Machine-learning estimates, not calculations

ML-r2SCAN+rVV10 gives Ta(110) [Im-3m]/HfB2(11-20) [P6/mmm] a work of separation of 4.95 J/m².
ML-r2SCAN+rVV10 predicts that Cmcm V2B3(010) on Pnnm CaCl2(010) (remark: this method failed a lab check: work of separation) has a work of separation of 0.86 J/m².